Neural-network predictions for possibly hypothetical materials (not simulated directly)

compound & space group & functional & vibrational free energy (1000 K) [meV/atom] \\
\hline
Cs(TeO3)Cl & Pbca & ML-r²SCAN+rVV10 & -359 \\
trigonal BaMg5As4 & P-3m1 & ML-r²SCAN+rVV10 & -388 \\
triclinic KMn2VGeO9 & P1 & ML-r2SCAN meta-GGA & -184 \\
trigonal Ga36SbN35 & P3m1 & ML-r2SCAN meta-GGA & -180 \\
orthorhombic CuAsTeSe & Pnma & ML-r²SCAN+rVV10 & -472 \\
orthorhombic ScIrAl & Pnma & ML-r2SCAN meta-GGA & -362 \\
rhombohedral Ba2Ti7O16 & R-3 & ML-r2SCAN meta-GGA & -202 \\
ZrBeCu & P-62c & ML-r2SCAN meta-GGA & -305 \\